Please note that all values here are machine-learned estimates of the indicated method's results, not actual calculations or measurements. Some random noise has been added.

Result for a defect pair in SiGe, ordered as zinc blende (the real alloy is random) with substitutional Co on the Ge site next to O on the Si sublattice, ML-estimated HSE06 level, pair binding strength (energy by which the neutral pair lies below its separate neutral constituents): about 2.06 eV.
ML-estimated HSE06 predicts the pairwise binding energy for the first-neighbour pair formed by an extra W atom between lattice sites and a single Te atom replacing Si in silicon (remark: all defects neutral) to be 0.6 eV.
Question: For germanium containing the Ru-on-Ge substitution and a single S atom replacing Ge as nearest neighbours (remark: all defects neutral), what is the defect-defect binding energy in ML-estimated HSE06? Answer: about 1.8 eV.
This section concerns SiGe (F-43m) with an extra N atom between lattice sites sitting right next to a single Ag interstitial, whose neutral complex binding energy in ML-estimated HSE06 is 1.6 eV.
For the cumulative binding energy for the dopant-decorated vacancy AsMg2V in Si (Fd-3m) (remark: all defects neutral), the ML-estimated HSE06 value is about 5.8 eV.
For one Ta atom in place of a host Si atom and Pt on a host lattice site in adjacent positions in the silicon lattice, ML-estimated HSE06 gives the binding energy (drop in energy from two distant neutral defects to one neutral pair) as 2.1 eV.
